A machine-learned model estimated all of the following values to approximate the stated functional; they are not calculations or measurements. Some random noise has been added.

Method: estimated r2SCAN+rVV10; property: relaxed separation work; structure: the Pb(001)/Fe2P-type Pd2Si(10-11) junction incorporating C at a coverage of 0.43 ML (remark: this method has passed no lab check, and failed one on pairs that react); value: about 1.3 J/m².
In this work, the interstitial trapping energy for a dopant-vacancy complex of composition AlV in germanium after capturing the N_i defect (remark: all defects neutral) at the estimated HSE06 level is 3.40 eV.
System: bulk 2H-WSe2 with interstitial Cu sitting right next to Fe at an interstitial site; functional: estimated HSE06; binding energy (cost of moving the two defects far apart, all species neutral): about 0.4 eV.
For the Au(001)-on-Sc2O3(110) (bixbyite structure) interface carrying 5.9 S atoms per square nanometre (remark: not checked against measurements), the estimated r2SCAN relaxed adhesion energy (work per area to split the interface, minimized over which surface keeps the impurity) is 0.20 J/m².
